Estimated by a model fitted to DFT

Within ML-r²SCAN+rVV10, cubic Nb(110)/tetragonal NbGa$_{3}$(101) is found to have an ideal work of separation of 3.67 J/m^2.

Within ML-r²SCAN+rVV10, tetragonal NbTe$_{4}$(110)/tetragonal ScVO$_{4}$(101) (remark: this method failed a lab check: work of separation) is found to have an ideal work of separation of 0.38 J/m^2.

Within ML-r²SCAN+rVV10, cubic Pd(110)/hexagonal Sr(10$\bar{1}$0) is found to have an ideal work of separation of 3.39 J/m^2.

Within ML-r²SCAN+rVV10, Ca(001)/ZrSiO$_{4}$(101) (zircon structure) (remark: this method failed a lab check: a work of adhesion's change between two substrates) is found to have an ideal work of separation of 1.65 J/m^2.

cubic LiTl(110)/orthorhombic V$_{6}$Si$_{5}$(110) was studied in ML-r²SCAN+rVV10, where its ideal work of separation equals 1.83 J/m^2.

Within ML-r²SCAN+rVV10, tetragonal V$_{3}$B$_{2}$(100)/cubic TiPtGe(100) (remark: this method failed a lab check: work of separation) is found to have an ideal work of separation of 4.99 J/m^2.

Within ML-r²SCAN+rVV10, hexagonal WC(11$\bar{2}$0)/tetragonal Ni$_{3}$P(101) is found to have an ideal work of separation of 4.35 J/m^2.

cubic LaMg(110)/hexagonal BN(0001) was studied in ML-r²SCAN+rVV10 (remark: this method failed a lab check: work of separation), where its ideal work of separation equals 0.45 J/m^2.

Fm-3m Pd(111) on Pnnm OsP2(010) was studied in ML-r²SCAN+rVV10 (remark: this method failed a lab check: work of separation), where its ideal work of separation equals 3.63 J/m^2.

Within ML-r²SCAN+rVV10, Pb(001)/Cu$_{2}$O(111) (cuprite structure) (remark: this method failed a lab check: a work of adhesion's change between two substrates) is found to have an ideal work of separation of 1.11 J/m^2.

orthorhombic Fe$_{3}$Al$_{2}$Si$_{4}$(001)/rhombohedral LiPb(10$\bar{1}$1) was studied in ML-r²SCAN+rVV10, where its ideal work of separation equals 1.81 J/m^2.

cubic Ti$_{3}$InN(111)/tetragonal BaNb$_{7}$O$_{9}$(001) was studied in ML-r²SCAN+rVV10, where its ideal work of separation equals 2.17 J/m^2.

Within ML-r²SCAN+rVV10, cubic RuAl(111)/rhombohedral HgIn(10$\bar{1}$4) is found to have an ideal work of separation of 3.1 J/m^2.

tetragonal TiAl(101)/cubic HfN(100) was studied in ML-r²SCAN+rVV10, where its ideal work of separation equals 2.4 J/m^2.

hexagonal Re(0001)/tetragonal TaP(001) was studied in ML-r²SCAN+rVV10, where its ideal work of separation equals 5.38 J/m^2.

I4/m Ba2CaWO6(112) on Pm-3m UO3(110) was studied in ML-r²SCAN+rVV10, where its ideal work of separation equals 1.99 J/m^2.